Machine-learning estimates, not calculations

compound, functional, remark, work of separation [J/m²]
YMg(100) (Pm-3m)/CoGe(001) (C2/m) interface, surrogate r²SCAN+rVV10, -, 3.8
I41/amd Sn(101) on P6/mmm YbSi2(11-20), surrogate r²SCAN+rVV10, -, 1.14
Pnma SrRuO3(010) on Pm-3m ThRh3(100), surrogate r²SCAN+rVV10, -, 4.81
Ru4Si3(001) (Pnma)/Ag(110) (Fm-3m) interface, surrogate r²SCAN+rVV10, -, 2.8
NiGe(011) (Pnma)/NbB(001) (Cmcm) interface, surrogate r²SCAN+rVV10, -, 3.34
ScAl3(100) (Pm-3m)/GdSb(100) (Fm-3m) interface, surrogate r²SCAN+rVV10, -, 1.51
Pm-3m MgAu(111) on R-3m Sr3P2O8(0001), surrogate r²SCAN+rVV10, this method failed a lab check: work of separation, 0.68
R-3m RbTmO2(10-14) on Pnnm CaCl2(010), surrogate r²SCAN+rVV10, -, 0.52
Sc3InN(100) (Pm-3m)/Ti8C5(0001) (R-3m) interface, surrogate r²SCAN+rVV10, -, 3.49
Pnma GeSe(001) on P-43m Cu3NbS4(110), surrogate r²SCAN+rVV10, -, 0.51
KBr(100) (Fm-3m)/RbIO3(11-20) (R3m) interface, surrogate r²SCAN+rVV10, -, 0.29
FePt(101) (P4/mmm)/PaIr3(110) (Pm-3m) interface, surrogate r²SCAN+rVV10, -, 3.95
Pm-3m ThTe(100) on P63/mmc Sr(0001), surrogate r²SCAN+rVV10, -, 1.52
MgAg(110) (Pm-3m)/Mo2B(001) (I4/mcm) interface, surrogate r²SCAN+rVV10, -, 2.95
SrNb4O6(001) (P4/mmm)/Ti2O(0001) (P-3m1) interface, surrogate r²SCAN+rVV10, -, 2.82
Fe3Al(100) (Fm-3m)/Cu2S(101) (P43212) interface, surrogate r²SCAN+rVV10, this method failed a lab check: work of separation, 2.7
Mo2N(101) (I41/amd)/K2UO4(001) (I4/mmm) interface, surrogate r²SCAN+rVV10, this method failed a lab check: work of separation, 1.8
β-gallia-structured Ga2O3(100) with a Sc(0001) overlayer, surrogate r²SCAN+rVV10, this method failed a lab check: a work of adhesion's change between two substrates, 2.38
PtGe(001) (Pnma)/Ni3Sn4(100) (C2/m) interface, surrogate r²SCAN+rVV10, -, 2.5
PtAs2(110) (Pa-3)/ScBO3(10-11) (R-3c) interface, surrogate r²SCAN+rVV10, -, 0.42
Co2FeAl(111) (Fm-3m)/Be(0001) (P63/mmc) interface, surrogate r²SCAN+rVV10, -, 4.72
FePt(101) (P4/mmm)/TmOI(001) (P4/nmm) interface, surrogate r²SCAN+rVV10, this method failed a lab check: work of separation, 0.68
P4/mmm TiAl(101) on Fm-3m Ni(110), surrogate r²SCAN+rVV10, -, 4.94
P6222 NbGe2(10-10) on I-42d CuAlSe2(110), surrogate r²SCAN+rVV10, this method failed a lab check: work of separation, 1.41
AlP(111)A (F-43m)/InGaO3(10-10) (P63/mmc) interface, surrogate r²SCAN+rVV10, -, 1.48
I41md NbP(101) on Immm LiC(101), surrogate r²SCAN+rVV10, this method failed a lab check: work of separation, 0.98
Pnma Cr3C(001) on Fm-3m CeO2(111), surrogate r²SCAN+rVV10, this method failed a lab check: work of separation, 3.04
Nb2AlC(0001) (P63/mmc)/Sr2Ge(010) (Pnma) interface, surrogate r²SCAN+rVV10, this method failed a lab check: work of separation, 2.2
P-6m2 NbN(10-10) on R32 Ni3S2(01-12), surrogate r²SCAN+rVV10, -, 2.39
VH2(111) (Fm-3m)/Al6Ge5(10-11) (R-3c) interface, surrogate r²SCAN+rVV10, this method failed a lab check: work of separation, 1.31
BeO(11-20) (P63mc)/Sr3V2O8(0001) (R-3m) interface, surrogate r²SCAN+rVV10, -, 0.64
LaGa2(10-11) (P6/mmm)/K3Sb(10-10) (P63/mmc) interface, surrogate r²SCAN+rVV10, this method failed a lab check: work of separation, 0.73